1. AuCu/amorphous HfO₂: ML-DFT (r2SCAN) (remark: a learned potential made the glass; this method failed a lab check) effective work function 4.43 eV
2. largely disordered Pt3Mo on amorphous Al2O3: ML-DFT (r2SCAN) (remark: a learned potential made the glass; this method failed a lab check) effective work function 5.11 eV